1. Mg2Si (110)/SnO2 (101) stack: ML-r2SCAN+rVV10 (remark: this method failed a lab check) work of separation 2.27 J/m²
2. Pm-3m TmAu(111) on I222 Ag2BaSnS4(010), fit 2: ML-r2SCAN+rVV10 (remark: this method failed a lab check) work of separation 2.22 J/m²
3. Mg2Ge (110)/hexagonal CdS (11-20) stack: ML-r2SCAN+rVV10 (remark: this method failed a lab check) work of separation 1.08 J/m²
4. Pa-3 RuTe2(100) on Cc Cu2SiS3(010): ML-r2SCAN+rVV10 (remark: this method failed a lab check) work of separation 0.75 J/m²
5. Al (111)/NbTe2 (20-1) stack: ML-r2SCAN+rVV10 (remark: this method failed a lab check) work of separation 0.71 J/m²
6. Fm-3m Na2Te(110) on Cmcm CsCuO(100), fit 2: ML-r2SCAN+rVV10 (remark: this method failed a lab check) work of separation 0.48 J/m²
7. TiS2 (0001)/ZnSiN2 (100) stack: ML-r2SCAN+rVV10 (remark: this method failed a lab check) work of separation 0.54 J/m²
8. CoS2 (100)/AlGaAs2 (112) [zincblende (110)] stack: ML-r2SCAN+rVV10 (remark: this method failed a lab check) work of separation 0.70 J/m²
9. AlAs (110)/InGaAs2 (100) [zincblende (110)] stack: ML-r2SCAN+rVV10 (remark: this method failed a lab check) work of separation 1.62 J/m²
10. Fm-3m HfN(100) on Pn-3m Ag2O(100): ML-r2SCAN+rVV10 (remark: this method failed a lab check) work of separation 4.30 J/m²
11. P-3m1 MgI2(01-11) on Fm-3m SrS(100): ML-r2SCAN+rVV10 (remark: this method failed a lab check) work of separation 0.46 J/m²
12. NaCl (110)/LuN (100) stack: ML-r2SCAN+rVV10 (remark: this method failed a lab check) work of separation 0.46 J/m²